Predictions of a model fitted to DFT for materials that may not exist (not first-principles results).

glassy Zn0.76Na0.18Si0.06O0.97 by ML-r2SCAN+rVV10 (remark: a learned potential made the glass) => density 4.78 g/cm³